At the ML-r²SCAN+U level, F$_{3}$KMn (#74) shows a mean-field ordering temperature of 122 K.